Estimated by a model fitted to DFT

compound	case	theory	defect-pair binding energy for Be_Hf(-2) + O_i(0) → Be_Hf–O_i(-2) [eV]
polar orthorhombic HfO2	one Be atom in place of a host Hf atom next to O at an interstitial site	ML-HSE06	0.95